Estimates, from a fitted model

For each compound: ML-estimated band gap [eV]; ML-estimated point of fusion [K]; ML-estimated shear modulus [GPa]; ML-estimated mean atomic volume [Å³]; ML-estimated bulk modulus K [GPa]
In1.01Cu0.67Se2.33 0.89, 1100, 18.1, 25, 41.9
Na2Ca(H2As2O7)2·2H2O 5.14, 760, 20.1, 11.6, 38.9
Pb0.4Ca0.3Sr0.27Ba0.03MoO4 3.50, 1400, 31.3, 14.3, 72
YBTe3 1.02, 1200, 15.4, 29, 30.6
Cd0.89Hg0.11Se 1.29, 1400, 15.8, 28, 52
Rb2Cu2VS4 [P42/mcm] 1.84, 1300, 17.1, 23, 31.1
GdBi(SbO4)2 3.26, 1600, 67, 13.2, 133
RbRhO2 1.78, 1500, 47.7, 14.8, 98
Sr2Zn0.8Ni0.2Cu2S2O2 2.35, 1500, 41.4, 15.8, 78
CdO0.73F0.27 2.79, 1500, 38.9, 13.7, 122
K5Ag2O3Se9 1.86, 690, 9.7, 27, 18.5
Mg2ScTaO6 4.99, 2300, 91, 10.9, 167
Br10La6Ru 0.83, 1200, 10.9, 34, 23.6
K2CdSb(SH)S3 2.67, 830, 9.6, 26, 18.3
K2Sm4O7 4.76, 2000, 44.8, 16.9, 90
La2Ga0.33In0.5Sb0.5S5 2.22, 1500, 25.7, 24, 56
Ag2GaIn0.98Bi0.02Se4 [I-4] 1.51, 1100, 15.3, 26, 47.9
CsPrTe2 2.29, 1500, 15.7, 41, 26.6
La1.5Ho0.5Hf2O7 5.11, 2500, 90, 13.9, 175
K2RbBr2I 6.01, 880, 6.5, 41, 13.5
Li2CdSi0.6Ge0.4S4 3.42, 1200, 18.8, 21, 47.5
HgBrF 2.97, 600, 11.8, 21, 40.9
Li2N3 3.21, 640, 20.3, 10.5, 27.5
Rb2TeSe2 1.34, 740, 10.0, 36, 17.4